Surrogate-model predictions

Pb(111) on TaN-ended Ta2N(−12−11) (ε-Fe2N structure)
functional: surrogate r2SCAN+rVV10
remark: this method has passed no lab check, and failed one on pairs that react
work of separation: 1.91 J/m²

cubic Ba<sub>3</sub>SnO (110)/orthorhombic ZrPtGe (100) interface
functional: surrogate r2SCAN+rVV10
work of separation: 1.96 J/m²

cubic LaTe (100)/ferroelectric orthorhombic HfO<sub>2</sub> (100) interface
functional: surrogate r2SCAN+rVV10
remark: this method failed a lab check: work of separation
work of separation: 0.99 J/m²

orthorhombic CaTi<sub>2</sub>O<sub>4</sub> (001)/monoclinic ScNbO<sub>4</sub> (110) interface
functional: surrogate r2SCAN+rVV10
remark: this method failed a lab check: work of separation
work of separation: 1.44 J/m²

cubic ThN (100)/orthorhombic CaAg (001) interface
functional: surrogate r2SCAN+rVV10
work of separation: 1.32 J/m²

Ni(001) on TaC(001) (rock salt structure)
functional: surrogate r2SCAN+rVV10
remark: this method has passed no lab check, and failed one on pairs that react
work of separation: 3.45 J/m²

orthorhombic Pd<sub>2</sub>B (010)/α-Ti<sub>3</sub>SiC<sub>2</sub> (10-12) interface
functional: surrogate r2SCAN+rVV10
work of separation: 3.08 J/m²

Pm-3m VIr3(110) on Fm-3m Ag(100)
functional: surrogate r2SCAN+rVV10
work of separation: 3.18 J/m²

tetragonal CoPt (101)/hexagonal NbAu<sub>2</sub> (11-20) interface
functional: surrogate r2SCAN+rVV10
work of separation: 3.82 J/m²

bcc K (110)/D88 Ti<sub>5</sub>Si<sub>3</sub> (0001) interface
functional: surrogate r2SCAN+rVV10
work of separation: 0.95 J/m²

Pbcn W2C(010) on P-62m Pt2Ge(10-10)
functional: surrogate r2SCAN+rVV10
work of separation: 4.05 J/m²

C15 MgCu<sub>2</sub> (110)/orthorhombic ScAlO<sub>3</sub> (100) interface
functional: surrogate r2SCAN+rVV10
remark: this method failed a lab check: work of separation
work of separation: 1.68 J/m²

Pm-3m TmAu(111) on Fm-3m HoTe(100)
functional: surrogate r2SCAN+rVV10
work of separation: 1.54 J/m²

Re (0001) bonded to BeAl<sub>2</sub>O<sub>4</sub> (100) (olivine type)
functional: surrogate r2SCAN+rVV10
remark: this method failed a lab check: a work of adhesion's change between two substrates
work of separation: 1.62 J/m²

cementite-type Cr<sub>3</sub>C (011)/cubic Nb<sub>3</sub>Sn (100) interface
functional: surrogate r2SCAN+rVV10
work of separation: 4.54 J/m²

fluorite-type NiSi<sub>2</sub> (110)/tetragonal ZnSiAs<sub>2</sub> (110) interface
functional: surrogate r2SCAN+rVV10
remark: this method failed a lab check: work of separation
work of separation: 1.53 J/m²

Pt (111) bonded to YTaO<sub>4</sub> (−111) (M′-fergusonite type)
functional: surrogate r2SCAN+rVV10
remark: this method failed a lab check: a work of adhesion's change between two substrates
work of separation: 1.07 J/m²

C2221 Y3TaO7(110) on Pnma GaO2H(100)
functional: surrogate r2SCAN+rVV10
work of separation: 1.21 J/m²

Pd (111) bonded to IrO<sub>2</sub> (100) (rutile type)
functional: surrogate r2SCAN+rVV10
remark: this method has passed no lab check, and failed one on pairs that react
work of separation: 2.36 J/m²

orthorhombic TiGe<sub>2</sub> (010)/orthorhombic InS (010) interface
functional: surrogate r2SCAN+rVV10
remark: this method failed a lab check: work of separation
work of separation: 1.41 J/m²

bcc Cs (100)/hexagonal Ta<sub>2</sub>AlC (0001) interface
functional: surrogate r2SCAN+rVV10
work of separation: 0.85 J/m²

Pm-3m Sc3InN(110) on I-42d CuAlS2(110)
functional: surrogate r2SCAN+rVV10
remark: this method failed a lab check: work of separation
work of separation: 1.87 J/m²

Ccce AuSn4(010) on Fm-3m PtSn2(110)
functional: surrogate r2SCAN+rVV10
work of separation: 0.98 J/m²

cubic SrPd<sub>2</sub> (111)/cubic CdTe (111)A interface
functional: surrogate r2SCAN+rVV10
remark: this method failed a lab check: work of separation
work of separation: 1.42 J/m²